Learned estimates of DFT results for known or invented materials (not first-principles results)

Calculations on BeCaO2 (No. 33) with ML-HSEsol yield a static dielectric constant of 9.9.
With ML-r²SCAN+rVV10, we obtain for a stack of two YSe3 monolayers (remark: this method failed a lab check) a work of separation W_sep of 0.372 J m⁻².
Calculations on the F vacancy in CaPtF6 (calcium hexafluoroplatinate(IV)) (No. 148) (defect formation energy minimized over growth conditions) with ML-r²SCAN with HSE06 band edges (remark: further charges may be stable) yield a formation energy ΔEf with the Fermi level at the center of the bandgap of 1.50 eV.
With ML-r²SCAN+rVV10, we obtain for ThB2C (Cmmm) a predicted band gap of 0.00 eV.
Calculations on Sn-terminated orthorhombic perovskite-type CaSnO3(010) with a Mo(110) overlayer with ML-r²SCAN+rVV10 with HSE06 band edges yield a Schottky barrier height for electrons of 0.72 eV.
With ML-r²SCAN+U and HSE06, we obtain for CrAuCuO5 (No. 12) a static dielectric constant of 9.2.
With ML-HSE06, we obtain for CeCs3F7 (No. 8) a predicted band gap of 5.06 eV.
Calculations on LuYBa3S6 (No. 167) with ML-r²SCAN+rVV10 yield a formation energy from the elements of -2.50 eV per atom.
With ML-r2SCAN, we obtain for amorphous Zn79In9W7Si5 oxide (remark: a learned potential made the glass) a static dielectric constant of 13.5.
With ML-r2SCAN, we obtain for HfLaSbO5 (No. 6) (remark: without LO-TO splitting) a highest optical phonon frequency at Γ of 743 cm-1.
Calculations on V_{O} migration in NiMgP2O7 (No. 9) (ion charge: -2, path: the easiest) with ML-HSE06 on a learned potential's paths yield an activation energy for migration of 0.88 eV.
With ML-r²SCAN+rVV10 with HSE06 band edges, we obtain for the Te vacancy in ordered MnTe0.25S0.75 (No. 160) (defect formation energy minimized over growth conditions) (remark: further charges may be stable) a formation energy ΔEf with the Fermi level at the center of the bandgap of 1.18 eV.
Calculations on melt-quenched amorphous Fe59Ta13P19W9 with ML-r2SCAN (remark: a learned potential made the glass) yield an E_form of -0.08 eV per atom.
With ML-r2SCAN, we obtain for a-Al2O3 with a crystalline Cd3TcN4 metal gate, with 4.5 O/nm² at the interface (remark: a learned potential made the glass; this method failed a lab check) a WF_eff of 4.87 eV.
Calculations on antifluorite-type Na2O(111) with an Al(111) overlayer with ML-r²SCAN+rVV10 with HSE06 band edges yield a Schottky barrier height for electrons of 2.10 eV.
Calculations on Pd3NiLa4 (No. 25) with ML-r2SCAN yield an intraband plasma frequency of 4.40 eV.